Estimated by a model fitted to DFT

Q: What does ML-predicted HSE06 give for Bi on Si moving with a neighbouring V_Si with charge +2 in SiC in P63mc (4H)?
A: The activation energy for migration is 6.73 eV.

Task: estimate the ML-r2SCAN result for Fe_i, q = 0 in θ-Al2O3.
Answer: activation energy for migration 0.15 eV

Task: estimate the surrogate r2SCAN result for mobile interstitial Sb in the -1 charge state in ZrSiO4 (zircon-type).
Answer: long-range migration barrier 0.5 eV